Estimated by a model fitted to DFT

compound & functional & remark & result \\
\hline
hexagonal NbN(10$\bar{1}$0)/CaZnF$_4$(001) interface & ML-estimated r²SCAN+rVV10 & this method failed a lab check: work of separation & work of interfacial separation 0.71 J/m² \\
PdTe$_2$(0001)/ThCl$_4$(101) interface & ML-estimated r²SCAN+rVV10 & this method failed a lab check: work of separation & work of interfacial separation 0.19 J/m² \\
I4/m Nb5Te4(100) on Pna21 ZnGeN2(010) & ML-estimated r²SCAN+rVV10 & this method failed a lab check: work of separation & work of interfacial separation 0.38 J/m² \\
Cu(111) on ruthenium diboride-type RuB$_2$(210) & ML-estimated r²SCAN+rVV10 & this method has passed no lab check, and failed one on pairs that react & work of separation (WoS) 3.05 J/m² \\
Pnma IrSi(101) on P42/mnm GeO2(110) & ML-estimated r²SCAN+rVV10 & this method failed a lab check: work of separation & work of interfacial separation 1.24 J/m² \\
Pb(111) on rutile-type SnO$_2$(100) & ML-estimated r²SCAN+rVV10 & this method failed a lab check: a work of adhesion's change between two substrates & work of separation (WoS) 0.68 J/m² \\
Pnnm PtGe2(110) on R-3m B6P(10-11) & ML-estimated r²SCAN+rVV10 & this method failed a lab check: work of separation & work of interfacial separation 2.71 J/m² \\
Ag(111)/CaPtF$_6$(11$\bar{2}$0) interface & ML-estimated r²SCAN+rVV10 & this method failed a lab check: work of separation & work of interfacial separation 0.98 J/m² \\
tetragonal MoO$_2$(101)/FeCo(110) interface & ML-estimated r²SCAN+rVV10 & - & work of interfacial separation 2.31 J/m² \\
R-3m Ti8C5(0001) on P21 Te2O5(001) & ML-estimated r²SCAN+rVV10 & this method failed a lab check: work of separation & work of interfacial separation 4.19 J/m² \\
ZrH$_2$(101)/Pt$_2$Si(100) interface & ML-estimated r²SCAN+rVV10 & - & work of interfacial separation 2.53 J/m² \\
Na(110)/hexagonal MoTe$_2$(0001) interface & ML-estimated r²SCAN+rVV10 & this method failed a lab check: work of separation & work of interfacial separation 0.58 J/m² \\